Surrogate-model predictions

## monoclinic ZrO2, first-neighbour pair formed by Y on the Zr sublattice and substitutional In on the Zr site
estimated HSE06 results
binding energy with the Fermi level at mid-gap: -0.12 eV

## SiC, -1 state of K on the C site paired with a C vacancy, 4H
estimated r2SCAN results
activation energy for migration: 4.62 eV

## HfZrO4 in Pc, diffusing Mn interstitials [+1], ordered ferroelectric
surrogate HSE06 results
long-range migration barrier: 1.71 eV

## HfO2 in Pca21, C-on-Hf substitution paired with Sn on the Hf sublattice at nearest-neighbour distance
surrogate HSE06 results
binding energy (positive if they attract) (Fermi level at mid-gap): 0.54 eV

## diamond, Sb on C's site next to Sn on C's site
estimated HSE06 results
remark: shallow levels aren't counted
transition level for +2/+1 relative to the VBM: 0.36 eV

## α-Al2O3 in R-3c, complex of substitutional Li on the Al sublattice and interstitial Cl
surrogate HSE06 results
fixed-charge binding energy for Li_Al(-2) + Cl_i(0) → Li_Al–Cl_i(-2): 0.74 eV